Estimated by a model fitted to DFT

estimated HSE06 hybrid DFT run on wurtzite GaN [P63mc], Ag on Ga's site next to Mn on Ga's site finished: E_bind ((Ag_{Ga}–Mn_{Ga})[-] from Ag_{Ga}[-] + Mn_{Ga}[0], positive if bound) = 0.7 eV
surrogate HSE06 hybrid DFT run on 2H-MoS2 [P63/mmc], Ta on Mo's site next to Ti on Mo's site finished: E_bind ((Ta_{Mo}–Ti_{Mo})[2-] from Ta_{Mo}[-] + Ti_{Mo}[-], positive if bound) = -0.48 eV
estimated HSE06 hybrid DFT run on monoclinic gallium(III) oxide, La-Si pair (LaGa–SiO) finished: E_bind ((La_{Ga}–Si_{O})[-] from La_{Ga}[0] + Si_{O}[-], positive if bound) = -0.02 eV
ML-HSE06 hybrid DFT run on cubic scandia [Ia-3], Al-Ga pair (AlSc–GaSc) finished: E_bind ((Al_{Sc}–Ga_{Sc})[2-] from Al_{Sc}[0] + Ga_{Sc}[2-], positive if bound) = 0.3 eV
surrogate HSE06 hybrid DFT run on magnesia, Cl-Li pair (Cl_{O}–Li_{i}) finished: E_bind ((Cl_{O}–Li_{i})[0] from Cl_{O}[+] + Li_{i}[+] + 2 e⁻, positive if bound) = -0.01 eV
surrogate HSE06 hybrid DFT run on alpha-quartz silicon dioxide [P3221], Mg-P pair (MgSi–PO) finished: E_bind ((Mg_{Si}–P_{O})[3+] from Mg_{Si}[+] + P_{O}[2+], positive if bound) = 8.09 eV
surrogate HSE06 hybrid DFT run on CuAu-I ordered In0.5Ga0.5As, Ti-H pair (Ti_{Ga}–H_{i}), ordered mixed crystal finished: E_bind ((Ti_{Ga}–H_{i})[0] from Ti_{Ga}[+] + H_{i}[+] + 2 e⁻, positive if bound) = 0.08 eV
ML-HSE06 hybrid DFT run on aluminum nitride, W-Zr pair (WAl–ZrAl) finished: E_bind (neutral pair from neutral constituents, positive if bound) = 1.09 eV
ML-predicted HSE06 hybrid DFT run on gallium antimonide, N-Co pair (N_{Sb}–Co_{i}) finished: E_bind (neutral pair from neutral constituents, positive if bound) = 0.2 eV
ML-HSE06 hybrid DFT run on aluminum arsenide, Cr-O pair (Cr_{i}–O_{i}) finished: E_bind ((Cr_{i}–O_{i})[+] from Cr_{i}[+] + O_{i}[0], positive if bound) = 0.37 eV
ML-HSE06 hybrid DFT run on HfZrO4 [Pc], Se on O's site next to interstitial O, an ordered alloy finished: E_bind ((Se_{O}–O_{i})[4-] from Se_{O}[2-] + O_{i}[2-], positive if bound) = 0.46 eV
surrogate HSE06 hybrid DFT run on ZnGaInO4 [P2/m, no. 10], defect pair of a B dopant on a Zn site and a K dopant on a Ga site, alloy with ordered site occupancy finished: E_bind (Fermi energy at mid-gap, positive if bound) = 1.29 eV